These calculated values have been blurred a little, so none is exact

{"compound": "α-aluminum oxide", "space_group": "R-3c", "system": "substitutional carbon on the aluminum site neighboring substitutional hafnium on the aluminum site", "method": "approximate HSE06", "remark": "C_Al–Hf_Al(-3) has rearranged away from the named sites; the host may rearrange around C_Al–Hf_Al(-3); the host may rearrange around C_Al(-3)", "E_b (C_Al′′′ + Hf_Al× ⇌ (C_Al–Hf_Al)′′′, energy released on pairing) [eV]": 2.74}
{"compound": "monoclinic hafnia", "space_group": "P21/c", "system": "substitutional aluminum on the hafnium site neighboring substitutional tin on the hafnium site", "method": "approximate HSE06", "E_b (neutral defects, energy released on pairing) [eV]": -0.19}
{"compound": "alpha-quartz silica", "system": "substitutional boron on the silicon site neighboring substitutional boron on the silicon site", "method": "approximate HSE06", "E_b (B_Si′ + B_Si× ⇌ (B_Si–B_Si)′, energy released on pairing) [eV]": 0.7}
{"compound": "A-lanthana", "system": "substitutional aluminum on the lanthanum site neighboring substitutional yttrium on the lanthanum site", "method": "approximate HSE06", "remark": "a level of Y_La(-1) may be missing", "E_b (n-type limit, E_F = E_c, energy released on pairing) [eV]": 0.12}